monoclinic Sn₄ZnRa₃O₁₅ (#14) was studied in ML-hybrid DFT (HSE06), where its estimated bandgap equals 3.0 eV.

HgZn3(SeH)Se3Cl (P21/m) was studied in ML-HSE06+D3, where its estimated bandgap equals 2.2 eV.

tetragonal HgMgAs₂S₈ (#122) was studied in ML-hybrid DFT (HSE06), where its estimated bandgap equals 2.8 eV.

monoclinic Re₃TaCs₂S₅Br₆ (#14) was studied in ML-hybrid DFT (HSE06), where its estimated bandgap equals 2.7 eV.